Machine-learning estimates, not calculations

monoclinic ZrO2 (space group P21/c), As_Zr substitutional defect and the Si-on-Zr substitution on neighbouring sites by ML-predicted HSE06 => binding energy (positive if they attract) (As_Zr(+1) + Si_Zr(0) → As_Zr–Si_Zr(+1)) 0.66 eV
β-Si3N4, V_N vacancy beside substitutional Ta on the Si sublattice by estimated HSE06 => binding energy with the Fermi level at mid-gap 3.02 eV
wurtzite GaN (space group P63mc), Cd on the Ga site next to Zr on the Ga site by estimated HSE06 => binding energy for all-neutral constituents 3.29 eV
4H-SiC, one N atom in place of a host C atom and substitutional Cl on the C site side by side by ML-predicted HSE06 (remark: shallow levels aren't counted) => (+1/0) level measured from the valence band maximum 2.3 eV
alpha-quartz SiO2, silver in place of one silicon atom paired with phosphorus in place of one silicon atom by ML-HSE06 => binding energy (Fermi level at mid-gap) 2.76 eV
wurtzite AlN, hydrogen atom at an interstitial site beside selenium in place of one nitrogen atom by ML-estimated HSE06 => defect-pair binding energy for Se_N(+1) + H_i(+1) → Se_N–H_i(+2) -0.34 eV
bixbyite Sc2O3, Ge atom occupying a Sc site paired with a Fe interstitial by estimated HSE06 (remark: shallow levels aren't counted) => location of ε(+2/0) above the valence band edge 3.53 eV
monoclinic HfO2, complex of N replacing an O atom and Sn at a Hf site by ML-estimated HSE06 => charge-conserving binding energy for N_O(+2) + Sn_Hf(0) → N_O–Sn_Hf(+2) 0.39 eV
cubic Y2O3 (space group Ia-3), N replacing an O atom next to an extra, interstitial Na atom by surrogate HSE06 (remark: shallow levels aren't counted) => position of the +3/+1 level above the VBM 1.49 eV
wurtzite ZnO, vacancy-mediated Ti_Zn (V_Zn partner) in the 0 charge state by ML-r2SCAN => migration barrier 1.56 eV
rutile SnO2, Ga_Sn-Li_i pair by surrogate HSE06 => equilibrium binding energy at the conduction band's bottom 0.72 eV
silicon, interstitial Na atom immediately neighbouring one O atom in an interstitial position by estimated HSE06 => binding energy at E_F = mid-gap 0.35 eV
Ga2O3, Ba_Ga with a neighbouring V_Ga [-4], β-phase by ML-predicted r2SCAN => energy barrier for diffusion (excluding formation) 2.39 eV
rutile (TiO2), substitutional Ga on the Ti site and one Te atom in place of a host O atom side by side by ML-estimated HSE06 (remark: shallow levels aren't counted) => energy of the +6/+5 transition above the valence band top 0.15 eV
corundum (Al2O3), Ba_Al-C_O complex by ML-predicted HSE06 (remark: shallow levels aren't counted) => +5/+3 thermodynamic level (from VBM) 1.67 eV
molybdenite (MoS2) (space group P63/mmc), C at a site normally held by Mo in the first coordination shell of one Zr atom in place of a host Mo atom by surrogate HSE06 => energy released by the reaction C_Mo(0) + Zr_Mo(-2) → C_Mo–Zr_Mo(-2) 0.52 eV
rutile GeO2, first-neighbour pair formed by the Na interstitial and S occupying one O site by surrogate HSE06 => binding energy (positive if they attract) (S_O(+4) + Na_i(+1) → S_O–Na_i(+5)) -0.92 eV
zinc-blende GaAs, nearest-neighbor pair of a fluorine atom at an interstitial site and gallium replacing an arsenic atom by ML-HSE06 (remark: shallow levels aren't counted) => transition level above valence band (-2/-3) 1.26 eV
zinc-blende AlAs, nearest-neighbor pair of substitutional Cu on the Al sublattice and Cd on the Al site by ML-predicted HSE06 => complex binding energy, Cd_Al(-1) + Cu_Al(0) + h⁺ → Cd_Al–Cu_Al(0) 0.2 eV
diamond (C), P_C-Ti_C complex by surrogate HSE06 => fixed-charge binding energy (q = +2) -1.44 eV
sinoite (Si2N2O), nearest-neighbor pair of Ga in place of one N atom and Ca at a Si site by estimated HSE06 (remark: shallow levels aren't counted) => position of the -1/-2 level above the VBM 4.2 eV
GaSb (space group F-43m), interstitial gold diffusion, zinc-blende, charge +1 by ML-predicted HSE06 => long-range migration barrier 0.3 eV
zinc-blende ZnS, vacancy-mediated W_Zn (V_Zn partner) [-2] by surrogate r2SCAN => migration enthalpy 1.86 eV
ZnSe (space group F-43m), diffusing Ti interstitials in the +4 charge state, zinc-blende by ML-r2SCAN => long-range migration barrier 1.81 eV
rock-salt MgO, Li_Mg-Cr_i pair by ML-estimated HSE06 (remark: shallow levels aren't counted) => transition level above valence band (+1/0) 3.68 eV
bixbyite In2O3 (space group Ia-3), complex of substitutional gallium on the oxygen sublattice and substitutional tellurium on the oxygen sublattice by surrogate HSE06 => binding energy for Ga_O(+3) + Te_O(0) → Ga_O–Te_O(+3) 0.9 eV
HfZrO4 (space group Pc), nearest-neighbour configuration of the V_O defect and the Ge-on-Zr substitution, an ordered alloy by estimated HSE06 => binding energy at E_F = the conduction band's bottom 0.4 eV